Predictions of a model fitted to DFT for possibly hypothetical materials (not first-principles results)

We ran ML-r2SCAN on AtRbAu2 (Amm2) and found that its E_CB2 − E_CB1 is 1.52 eV.
When H_i in barium tin oxide (BaSnO3) (Pm-3m) (in the growth that favours it most) is calculated with ML-r2SCAN with HSE06 band edges (remark: further charges may be stable), the defect formation energy at the valence band maximum (q = +1) is -1.37 eV.
We ran ML-r2SCAN on CaTi(BO3)2 (R-3) and found that its F_vib(600 K) is 14 meV/atom.
When sodium indium uranium iodide (NaIn2UI6) (C2/c) is calculated with ML-r2SCAN+U+rVV10 shifted to the HSE06 gap, the α_dir(589 nm) is 0.0 per μm.
When Ca2W3O8 (P21/m) is calculated with ML-r2SCAN+U shifted to the HSE06 gap, the Abbe no. is 9.6.
When a (100)-oriented surface of Hf3Al intermetallic (Pm-3n) is calculated with ML-r2SCAN, the tensile surface stress τ averaged over in-plane directions is 1.77 N/m.
We ran ML-r2SCAN on La5Ag2In4 (Pbam) and found that its formation energy with SOC is -0.57 eV atom⁻¹.
When cadmium beryllium oxide (Cd4BeO5) (I-4) is calculated with ML-r2SCAN+rVV10 and r2SCAN, the wavenumber of the most intense infrared band is 574 1/cm.
We ran ML-r2SCAN with spin–orbit coupling on K8CaSn4Pb3Cl24 (P3m1) and found that its spin-orbit-induced spin splitting in the conduction band is 65.9 meV.
When KHf2SbS6 (P-31m) is calculated with ML-HSE06, the optical birefringence is 0.812.
We ran ML-r2SCAN shifted to the HSE06 gap on Cs2SOF4 (Cmcm) and found that its ideal solar cell efficiency η (thickness L = 0.5 μm, direct absorption) is 0.0 %.
We ran ML-r2SCAN on V_La^{0} in strontium lanthanum oxide (Sr5La4O15) (P-3m1) (La-rich) and found that its change in total magnetic moment is 1.26 μ_B.